{"compound": "SnNiF₄", "space_group": "I4/mcm, No. 140", "method": "ML-r²SCAN+U", "valence-band hole effective mass [m_e]": 2.76}
{"compound": "Be₂₁Sb₈AsP₉", "space_group": "P4̄, No. 81", "method": "ML-r²SCAN+rVV10", "valence-band hole effective mass [m_e]": 0.33}
{"compound": "AgTc3S4Br2", "space_group": "P21/c", "method": "ML-r²SCAN+rVV10", "valence-band hole effective mass [m_e]": 2.46}
{"compound": "RbKPt", "space_group": "P6₃/mmc, No. 194", "method": "ML-DFT (r2SCAN)", "valence-band hole effective mass [m_e]": 2.76}